Properties predicted by machine learning for possibly hypothetical materials.

* Ga$_{0.75}$In$_{0.25}$As/AlSb$_{0.125}$P$_{0.875}$ interface on In$_{0.55}$Ga$_{0.45}$As(001): ML-HSE06 + SOC (remark: this method failed a lab check) hole barrier from the first layer into the second 0.40 eV
* Cd$_{0.3125}$Zn$_{0.6875}$S/In$_{0.5}$Al$_{0.4375}$Ga$_{0.0625}$P interface on Si$_{0.5}$Ge$_{0.5}$(001): ML-HSE06 + SOC (remark: this method failed a lab check) hole barrier from the first layer into the second -0.82 eV